## Be2N3Ta in Cc
ML-HSE06 with spin-orbit coupling where it matters, over all directions results
effective mass of electrons: 0.6 mₑ

## C4Re3W(10-11) surface in P-6m2
ML-r2SCAN results
E_vac − E_F: 4.9 eV

## Cs2Ru2O5 in Cm
ML-r2SCAN results
estimated band gap: 0.7 eV

## BaO12Sr3Ti4 in Pm
ML-r2SCAN results
estimated band gap: 2.4 eV

## Hg5Se4Te in P3m1
ML-G0W0 with spin-orbit coupling results
estimated band gap: 0.0 eV

## Pt2RhSc8 in C2/m
ML-LDA results
modulus of elasticity in shear: 35 GPa

## Li2O4U(0 0 1) surface in Pbca
ML-r²SCAN+U results
valence band maximum below the vacuum level: 6.1 eV

## EuLu2Po4 in P2/m
ML-r²SCAN+rVV10 results
modulus of elasticity in shear: 22 GPa